Learned estimates of DFT results.

Calculations on a stack with a mixed oxide of germanium (50%) and gallium (50%) between amorphous SiO2 and amorphous HfO2 with ML-r2SCAN (remark: a learned potential made the glass; this method failed a lab check; the HfO2 is largely crystalline) yield a threshold shift of 0.061 V. With ML-r²SCAN+rVV10, we obtain for a-Sn–Hf–O (21.7 at.% Sn, 11.7 at.% Hf and 66.7 at.% O) (remark: a learned potential made the glass) a Young's modulus of 135 GPa. With ML-r²SCAN+U, we obtain for FeMn2Mg28Ca2O33 (No. 123) a bulk modulus of 163 GPa. Calculations on ZnGe3Te4(102) (No. 121) with ML-r2SCAN yield an ionization potential of 4.80 eV. With ML-HSE06 + SOC, we obtain for the InP0.375Sb0.625/In0.75Ga0.25Sb interface on a (110) MgTe substrate (remark: this method failed a lab check) an electron barrier from the first layer into the second of 0.31 eV. With ML-r2SCAN, we obtain for RaSeO3 (No. 14) a mean electron mass of 1.97 electron masses. Calculations on CeSrGe2 (No. 51) with ML-r2SCAN yield a bulk modulus of 50.9 GPa. Calculations on Ba2BSbO6(311) (No. 12) with ML-r²SCAN+rVV10 yield an ionization potential of 5.52 eV.